# Approximate values from a learned model for known or invented materials

Calculations on gallium-site silicon in Ag2GaAlSe4 (I-4, tetragonal) with ML-r²SCAN+rVV10 with HSE06 band edges (remark: further charges may be stable) yield a donor level (+/0) above Ev of 1.86 eV.